Machine-learning estimates, not calculations

monoclinic hafnium zirconium oxide (HfZrO4) (space group Pc), complex of the N interstitial and Ge replacing Zr, alloy with ordered site occupancy | ML-estimated HSE | complex binding energy (Ge_{Zr}[0] + N_{i}[+1] -> (Ge_{Zr}-N_{i})[+1], positive means attraction) 0.86 eV
h-BN (space group P63/mmc), Y on B's site next to interstitial F | ML-estimated HSE | complex binding energy (Fermi energy at mid-gap, positive means attraction) 1.52 eV